{"compound": "LuIr2Ga2", "space_group": "I4/mmm", "method": "ML-r2SCAN", "ε_2^inter(3 eV)": 11.4}
{"compound": "Ti-Pd-Cd compound TiPd2Cd2", "space_group": "P2_1/m", "method": "ML-r2SCAN", "ε_2^inter(3 eV)": 16.9}
{"compound": "Er-Mn-Al compound ErMnAl", "space_group": "Imma", "method": "ML-r2SCAN", "ε_2^inter(3 eV)": 10.4}
{"compound": "Lu-Sn compound LuSn", "space_group": "Pm-3m", "method": "ML-r2SCAN", "ε_2^inter(3 eV)": 14.3}
{"compound": "Zr-Pd-Sn compound ZrPd5Sn4", "space_group": "P4/mmm", "method": "ML-r2SCAN", "ε_2^inter(3 eV)": 10.0}
{"compound": "dysprosium nickel boride (Dy2Ni3B6)", "space_group": "Cmmm", "method": "ML-r2SCAN", "ε_2^inter(3 eV)": 10.1}
{"compound": "La-Pd-Cu-Zn compound La2Pd4CuZn3", "space_group": "P-4m2", "method": "ML-r2SCAN", "ε_2^inter(3 eV)": 10.9}
{"compound": "La-Mg-Ga-Ru compound La7MgGa4Ru3", "space_group": "P6_3/mmc", "method": "ML-r2SCAN", "ε_2^inter(3 eV)": 14.9}
{"compound": "Rh3Pd12Al", "space_group": "Amm2", "method": "ML-r2SCAN", "ε_2^inter(3 eV)": 11.4}
{"compound": "Ba4Ga2Ge3", "space_group": "C2/m", "method": "ML-r2SCAN", "ε_2^inter(3 eV)": 12.8}
{"compound": "W2Au3P5", "space_group": "Pmn21", "method": "ML-r²SCAN+rVV10", "ε_2^inter(3 eV)": 16.1}
{"compound": "Sr-Mg-Ga compound Sr2MgGa3", "space_group": "Cm", "method": "ML-r2SCAN", "ε_2^inter(3 eV)": 14.5}
{"compound": "Ag2Pd5Zn5", "space_group": "C2/m", "method": "ML-r2SCAN", "ε_2^inter(3 eV)": 8.1}
{"compound": "Mg-Rh-Ag compound Mg6RhAg5", "space_group": "P4_12_12", "method": "ML-r2SCAN", "ε_2^inter(3 eV)": 7.00}
{"compound": "Sc-Ni-Ga compound ScNi2Ga2", "space_group": "P4/nmm", "method": "ML-r2SCAN", "ε_2^inter(3 eV)": 11.0}
{"compound": "Zn16In15Sn5Pd8", "space_group": "P1", "method": "ML-r2SCAN", "ε_2^inter(3 eV)": 10.7}